Estimated by a model fitted to DFT

Crystal; Symmetry; Case; Method; Migration barrier [eV]
hcp Co; No. 194; diffusion of cobalt-site nitrogen via cobalt vacancies; ML-estimated r²SCAN; 0.92
bixbyite Y2O3; No. 206; Na_i migration, q = +1; ML-r²SCAN; 1.36
BeO; P63mc; Au migration by the interstitial mechanism, wurtzite, charge -1; estimated r²SCAN; 1.03
tetragonal SnO; No. 129; Pd_i migration, q = +2; surrogate r²SCAN; 0.88